Surrogate-model predictions

## baddeleyite (ZrO2), O-on-Zr antisite defect next to Ca incorporated on the Zr sublattice (O_Zr–Ca_Zr)
ML-estimated hybrid DFT (HSE06) results
remark: shallow levels aren't counted
transition level below conduction band (+1/0): 4.08 eV

## hexagonal La2O3 [P-3m1], La vacancy defect next to Be incorporated on the La sublattice (Vac_La–Be_La)
ML-estimated hybrid DFT (HSE06) results
remark: shallow levels aren't counted
transition level below conduction band (-2/-4): 3.49 eV

## zircon-type HfSiO4, Mo incorporated on the Hf sublattice next to In incorporated on the Hf sublattice (Mo_Hf–In_Hf)
ML-predicted hybrid DFT (HSE06) results
remark: shallow levels aren't counted
transition level below conduction band (-2/-3): 0.59 eV

## beta-Ga2O3 [C2/m], interstitial Cl next to Si incorporated on the Ga sublattice (Cl_i–Si_Ga)
ML-estimated hybrid DFT (HSE06) results
remark: shallow levels aren't counted
transition level below conduction band (+2/+1): 1.82 eV

## 4H-SiC, interstitial Co next to Ge incorporated on the Si sublattice (Co_i–Ge_Si)
ML-predicted hybrid DFT (HSE06) results
remark: shallow levels aren't counted
transition level below conduction band (+1/0): 0.67 eV

## monoclinic HfO2 [P21/c], P on O's site next to Sn on Hf's site
ML-predicted hybrid DFT (HSE06) results
remark: shallow levels aren't counted
transition level below conduction band (-1/-3): 0.75 eV

## beta-Si3N4 [P63/m], interstitial Be next to Hf incorporated on the Si sublattice (Be_i–Hf_Si)
ML-hybrid DFT (HSE06) results
remark: shallow levels aren't counted
transition level below conduction band (0/-1): 1.03 eV

## C-type Y2O3, Cd incorporated on the Y sublattice next to Ca incorporated on the Y sublattice (Cd_Y–Ca_Y)
surrogate hybrid DFT (HSE06) results
remark: shallow levels aren't counted
transition level below conduction band (+1/0): 5.04 eV

## tetragonal SrTiO3, Zr incorporated on the Sr sublattice next to Ba incorporated on the Ti sublattice (Zr_Sr–Ba_Ti)
surrogate hybrid DFT (HSE06) results
remark: shallow levels aren't counted
transition level below conduction band (0/-1): 0.03 eV

## 2H-WSe2, interstitial N next to Be incorporated on the W sublattice (N_i–Be_W)
surrogate hybrid DFT (HSE06) results
remark: shallow levels aren't counted
transition level below conduction band (-1/-2): 0.41 eV

## wurtzite AlN, W incorporated on the Al sublattice next to S incorporated on the N sublattice (W_Al–S_N)
ML-predicted hybrid DFT (HSE06) results
remark: shallow levels aren't counted
transition level below conduction band (0/-1): 0.74 eV

## cubic C [Fd-3m], substitutional O next to substitutional In (O_C–In_C)
ML-predicted hybrid DFT (HSE06) results
remark: shallow levels aren't counted
transition level below conduction band (-1/-2): 0.47 eV

## rhombohedral LaAlO3 [R-3c], Zn incorporated on the La sublattice next to Sn incorporated on the La sublattice (Zn_La–Sn_La)
ML-predicted hybrid DFT (HSE06) results
remark: shallow levels aren't counted
transition level below conduction band (0/-2): 1.39 eV

## wurtzite GaN, N vacancy defect next to S incorporated on the N sublattice (Vac_N–S_N)
estimated hybrid DFT (HSE06) results
remark: shallow levels aren't counted
transition level below conduction band (+1/0): 0.63 eV

## cubic BAs [F-43m], B vacancy defect next to Hf incorporated on the B sublattice (Vac_B–Hf_B)
surrogate hybrid DFT (HSE06) results
remark: shallow levels aren't counted
transition level below conduction band (0/-1): 1.01 eV

## 2H-MoS2, S self-interstitial next to W incorporated on the Mo sublattice (S_i–W_Mo)
ML-predicted hybrid DFT (HSE06) results
remark: shallow levels aren't counted
transition level below conduction band (+2/+1): 1.24 eV